InGa2As3 (I-4m2) was studied in ML-r2SCAN+rVV10 shifted to the HSE06 gap, where its static refractive index n(0) equals 3.35. KPa5O13 (Pbcm) was studied in ML-r2SCAN shifted to the HSE06 gap, where its static refractive index n(0) equals 2.05. triclinic TbMoO₄Cl (P1̄) was studied in ML-r2SCAN shifted to the HSE06 gap, where its static refractive index n(0) equals 1.96. Within ML-r2SCAN+rVV10 shifted to the HSE06 gap, monoclinic C₆H₄ClNO₃ (P2₁/c) is found to have a static refractive index n(0) of 1.88. monoclinic Sb₄S₄ (C2/c) was studied in ML-r2SCAN+rVV10 shifted to the HSE06 gap, where its static refractive index n(0) equals 3.14. orthorhombic Rb₅VTe₄F₂ (Amm2) was studied in ML-r2SCAN shifted to the HSE06 gap, where its static refractive index n(0) equals 2.31. Within ML-r2SCAN shifted to the HSE06 gap, monoclinic RbNaSnF₆ (P2/m) is found to have a static refractive index n(0) of 1.376. monoclinic AgPO₃ (P2₁/c) was studied in ML-r2SCAN shifted to the HSE06 gap, where its static refractive index n(0) equals 1.72. Within ML-r2SCAN+rVV10 shifted to the HSE06 gap, monoclinic Hf₃ZrTi₄Se₁₆ (P2₁) is found to have a static refractive index n(0) of 3.45. Within ML-r2SCAN shifted to the HSE06 gap, monoclinic CuBe₂RuO₆ (P2₁/c) is found to have a static refractive index n(0) of 3.44. tetragonal Sr₂MgWO₆ was studied in ML-r2SCAN shifted to the HSE06 gap, where its static refractive index n(0) equals 2.04. Be3SiB2 (Pna21) was studied in ML-r2SCAN shifted to the HSE06 gap, where its static refractive index n(0) equals 3.29. Within ML-r2SCAN shifted to the HSE06 gap, hexagonal RbGa₃(SeO₃)₂F₆ (P6₃mc) is found to have a static refractive index n(0) of 1.62. Within ML-r2SCAN+rVV10 shifted to the HSE06 gap, CuAlSn2O6 (C2/m) is found to have a static refractive index n(0) of 1.93. triclinic KNaMn₂AlTlCl₁₂ (P1) was studied in ML-r2SCAN+U shifted to the HSE06 gap, where its static refractive index n(0) equals 1.82. tetragonal Cs₂SrTaO₄F (P4/nmm) was studied in ML-r2SCAN shifted to the HSE06 gap, where its static refractive index n(0) equals 1.76. Mg3Ge2O5(OH)4 (P63cm) was studied in ML-r2SCAN+rVV10 shifted to the HSE06 gap, where its static refractive index n(0) equals 1.64. Within ML-r2SCAN+U shifted to the HSE06 gap, tetragonal SiTaVO₆ (P4₂nm) is found to have a static refractive index n(0) of 2.09. Within ML-r2SCAN shifted to the HSE06 gap, NaBa2ReO6 (P21/c) is found to have a static refractive index n(0) of 2.13. Within ML-r2SCAN+rVV10 shifted to the HSE06 gap, Ca2Bi2Se5 (P-3m1) is found to have a static refractive index n(0) of 3.10. Within ML-r2SCAN shifted to the HSE06 gap, orthorhombic LaAsO₄ (Pmmn) is found to have a static refractive index n(0) of 1.82. orthorhombic ordered TlI₀.₂₅Cl₀.₇₅ (Pmmm) was studied in ML-r2SCAN+rVV10 shifted to the HSE06 gap, where its static refractive index n(0) equals 2.24. monoclinic AlCr₂FeH₂O₁₀ (C2/c) was studied in ML-r2SCAN shifted to the HSE06 gap, where its static refractive index n(0) equals 2.06. Within ML-r2SCAN shifted to the HSE06 gap+SOC, monoclinic Ag₃YBi₂Se₆ (C2/m) is found to have a static refractive index n(0) of 3.97. Within ML-r2SCAN shifted to the HSE06 gap, glaserite-type K₃TmV₂O₈ is found to have a static refractive index n(0) of 1.84. tetragonal ZnIn₂Se₄ (I4̄) was studied in ML-r2SCAN shifted to the HSE06 gap+SOC, where its static refractive index n(0) equals 2.62. triclinic C₅Cl₁₁F₄Fr₂Sb (P1̄) was studied in ML-r2SCAN+rVV10 shifted to the HSE06 gap, where its static refractive index n(0) equals 1.71. Within ML-r2SCAN shifted to the HSE06 gap, monoclinic Cs₂RbTlF₄ (P2/m) is found to have a static refractive index n(0) of 1.62. Within ML-r2SCAN+U shifted to the HSE06 gap, orthorhombic Na₂BiCrF₈ (Cmmm) is found to have a static refractive index n(0) of 1.533. monoclinic KInCO₃ (C2/c) was studied in ML-r2SCAN shifted to the HSE06 gap, where its static refractive index n(0) equals 1.83. Within ML-r2SCAN shifted to the HSE06 gap, orthorhombic Rb₃Co₃Te₄Se₂O₁₈ (Pnma) is found to have a static refractive index n(0) of 1.87. Within ML-r2SCAN shifted to the HSE06 gap, tetragonal ordered Hg₀.₅Cd₀.₅O (P4̄m2) is found to have a static refractive index n(0) of 2.50.